Estimates, from a fitted model

# ML-estimated highest zone-center phonon frequency [cm⁻¹]; ML-estimated average volume per atom [Å³/atom]; ML-estimated bulk modulus K [GPa]
Ag13IO20Si4Sr2, 937 14.31 90
Fe$_2$H$_2$S$_3$, 1753 14.73 38
Co3Ge2S2, 411 13.78 120
Ho3Al5O12, 873 10.75 190
SrNi$_2$(AsO$_4$)$_2$, 926 12.33 67
Sr(HO)$_2$, 3942 11.96 32
Na$_{0.3036}$Li$_{0.0264}$V$_2$O$_5$, 1051 12.82 68
DyPb3O, 236 24.4 58
Mn$_2$TeO$_6$, 782 10.88 170
Cu$_{0.4}$Mg$_{0.6}$O, 624 9.71 130
NaYTe$_2$, 171 31.4 31
GdFeS3 (space group Pnma), 364 19.29 80
EuAg9Ge4, 210 18.32 80
Tb$_5$Mn$_2$Sn$_4$, 199 25.1 70
Ni$_{0.9241}$Cu$_{0.0189}$O (space group #225), 425 9.08 190
Cu$_2$Co(NbS$_4$)$_2$, 431 19.15 54